Machine-learning estimates, not calculations

| crystal | theory | remark | work of separation W_sep [J/m2] |
|---|---|---|---|
| P-6m2 WC(11-20) on P4/mmm NbRu(111) | ML-estimated r²SCAN+rVV10 | - | 4.97 |
| film of cubic Pd(110) on tetragonal NiF2(100) | ML-estimated r²SCAN+rVV10 | this method failed a lab check: work of separation | 0.76 |